Estimates from a network trained on simulations for real and hypothetical materials (not simulated directly):

At the ML-r²SCAN with HSE06 band edges level, Ru2Si on an InGaP2(001) substrate (remark: this method failed a lab check) shows an E_c − E_F at the interface of 0.81 eV. At the ML-r²SCAN with HSE06 band edges level, Nb3Au on c-BN(001) (remark: this method failed a lab check) shows an E_c − E_F at the interface of 3.46 eV. At the ML-r²SCAN with HSE06 band edges level, TiAl on a Si(100) substrate, with segregated W (remark: this method failed a lab check) shows an E_c − E_F at the interface of 0.31 eV. According to ML-r²SCAN with HSE06 band edges, Pt2Ga3 on an AlGaSb2(001) substrate (remark: this method failed a lab check) has an E_c − E_F at the interface of 0.50 eV. At the ML-r²SCAN with HSE06 band edges level, Zr2Cu on a 6H-SiC(0001) substrate (remark: this method failed a lab check) shows an E_c − E_F at the interface of 0.95 eV. According to ML-r²SCAN with HSE06 band edges, CaAl2 on SiGe(001) (remark: this method failed a lab check) has an E_c − E_F at the interface of 0.43 eV. According to ML-r²SCAN with HSE06 band edges, TiIr on a GaSb(100) substrate (remark: this method failed a lab check) has an E_c − E_F at the interface of 0.31 eV. At the ML-r²SCAN with HSE06 band edges level, TiNi on GaSb(001) (remark: this method failed a lab check) shows an E_c − E_F at the interface of 0.31 eV. At the ML-r²SCAN with HSE06 band edges level, HfN on InAlP2(110) (remark: this method failed a lab check) shows an E_c − E_F at the interface of 1.04 eV. At the ML-r²SCAN with HSE06 band edges level, Hf on a 4H-SiC(0001) substrate (remark: this method failed a lab check) shows an E_c − E_F at the interface of 1.06 eV. At the ML-r²SCAN with HSE06 band edges level, CoGa3 on BAs(001) (remark: this method failed a lab check) shows an E_c − E_F at the interface of 1.33 eV. At the ML-r²SCAN with HSE06 band edges level, W2B on a c-BN(001) substrate (remark: this method failed a lab check) shows an E_c − E_F at the interface of 2.96 eV. According to ML-r²SCAN with HSE06 band edges, CaAg on GaN(0001) (remark: this method failed a lab check) has an E_c − E_F at the interface of 0.97 eV. At the ML-r²SCAN with HSE06 band edges level, Mo3Ga on a 4H-SiC(0001) substrate (remark: this method failed a lab check) shows an E_c − E_F at the interface of 1.09 eV. At the ML-r²SCAN with HSE06 band edges level, NiGe on α-Ga2O3(0001) (remark: this method failed a lab check) shows an E_c − E_F at the interface of 1.29 eV. At the ML-r²SCAN with HSE06 band edges level, YCu5 on a BAs(001) substrate (remark: this method failed a lab check) shows an E_c − E_F at the interface of 1.13 eV.